Every entry in this file is a machine-learned estimate of what the listed functional would return, not a calculated or measured result. Some random noise has been added.

The short answer is that the surrogate hybrid DFT (HSE06) binding energy Eb for neutral pair from neutral constituents (positive = bound) for O on C's site next to O on C's site in 3C-SiC (F-43m) is 0.94 eV.
For reference, the surrogate hybrid DFT (HSE06) complex binding energy (neutral defects, positive if bound) for the Bi_{O}–Pdᵢ center in cubic scandium oxide is 3.96 eV.
For a system consisting of Cl occupying one Se site and a single Mo adatom side by side in single-layer MoSe₂, the surrogate hybrid DFT (HSE06) binding energy (neutral pair relative to its separate neutral parts, positive if bound) is 2.3 eV.
Q: What is the surrogate hybrid DFT (HSE06) E_b (energy released on pairing) for neutral pair from neutral constituents for La on C's site next to interstitial Mn in C (Fd-3m)? A: 6.2 eV.
The surrogate hybrid DFT (HSE06) prediction for the pairing energy (isolated neutral defects minus neutral pair, positive if bound) of the 1NN complex of Na at a site normally held by W with a single Au adatom in single-layer WS₂ is 1.6 eV.
Estimated complex binding energy (neutral pair from neutral constituents, energy cost of separating the pair) for N on O's site next to interstitial Pt in alpha-SnO (P4/nmm) (surrogate hybrid DFT (HSE06)): 0.85 eV.
The value we adopt for the surrogate hybrid DFT (HSE06) neutral-pair binding energy of an extra Zn atom on the monolayer adjacent to the Se vacancy in single-layer MoSe₂ is 2.7 eV.
With the surrogate hybrid DFT (HSE06) functional, the pair binding energy (> 0 is attractive) for neutral defects for Br on As's site next to interstitial Au in CuAu-type InGaAs2 (an ordered alloy) works out to about 0.69 eV.
The surrogate hybrid DFT (HSE06) number for the binding energy E$_b$ (neutral defects, > 0 is attractive) of a F$_\text{O}$-C$_\text{i}$ pair in rhombohedral LaAlO$_3$ is 2.5 eV.
